Estimates from a network trained on simulations for known or invented materials (not calculations).

[ML-hybrid DFT (HSE06)] CsNp(SO₄)₂ [P2₁/c]: estimated E_g = 4.19 eV
[ML-hybrid DFT (HSE06)] Ba3Na3TbBi4 [Cmce] (remark: 4f levels left out): estimated E_g = 1.01 eV
[ML-GW (G0W0 from r2SCAN)] Ca₉Y₂O₁₂ [C2/m]: estimated E_g = 6.33 eV
[ML-hybrid DFT (HSE06)] Sr₆PuO₈ [Fm3̄m]: estimated E_g = 3.29 eV
[ML-hybrid DFT (HSE06)] Bi₁₅Mg₃₂SbO₇₂ [P3]: estimated E_g = 2.91 eV
[ML-hybrid DFT (HSE06)] Cd₂SnPt₂Rh₃O₁₂ [C2/m]: estimated E_g = 0.05 eV
[ML-hybrid DFT (HSE06)] K₂SiTe₅ [I4/mcm]: estimated E_g = 1.05 eV
[ML-QSGW] C₆H₅AgN₂S [P2₁2₁2₁]: estimated E_g = 5.51 eV
[ML-hybrid DFT (HSE06)] Sn2W3O10(AsO3)2 [C2/c]: estimated E_g = 3.43 eV
[ML-hybrid DFT (HSE06)] NaTmHfSe₄ [P1̄] (remark: 4f levels left out): estimated E_g = 1.97 eV
[ML-hybrid DFT (HSE06)] FrGa(NH₂)₄ [P4/n]: estimated E_g = 4.44 eV
[ML-hybrid DFT (HSE06)] NdTe₂OsF₁₄ [Pmm2] (remark: 4f levels left out): estimated E_g = 3.33 eV
[ML-GW (G0W0 from HSE06)] RbBaSi₂NH₆F₂₂ [P1]: estimated E_g = 10.86 eV
[ML-hybrid DFT (HSE06)] Cs4TlPb2LaF12 [P21/m]: estimated E_g = 4.89 eV
[ML-hybrid DFT (HSE06)] Si₃Sn₃Sb₂As₃P [Pbcm]: estimated E_g = 0.67 eV
[ML-hybrid DFT (HSE06)] Ag₃PbZrTe₄I [P4₁]: estimated E_g = 1.73 eV
[ML-hybrid DFT (HSE06)] Fr₃Na₂Ba₃Al₄O₂(BO₃)₆F [P6̄2c]: estimated E_g = 5.59 eV
[ML-HSEsol] Ba16Ag15Sb15AsH [Amm2]: estimated E_g = 0.33 eV
[ML-hybrid DFT (HSE06)] Sr₆HfSnO₁₀ [Pmc2₁]: estimated E_g = 4.24 eV
[ML-hybrid DFT (HSE06)] CaB₂C₆ [P6/mmm]: estimated E_g = 0.07 eV
[ML-GW (G0W0 from r2SCAN)] Sr2SeI2 [P-3m1]: estimated E_g = 5.14 eV
[ML-G0W0 with spin-orbit coupling] KOsBeH₇ [P4₁22]: estimated E_g = 6.15 eV
[ML-hybrid DFT (HSE06)] ZnInVO4 [C2/m]: estimated E_g = 2.57 eV
[ML-DD-r2SCANH with spin-orbit coupling] KNa₂TlF₆ [R3]: estimated E_g = 8.79 eV